YZn (110)/InSb (100) interface; ML-r²SCAN+rVV10 (remark: this method failed a lab check); work of separation 1.8 J/m²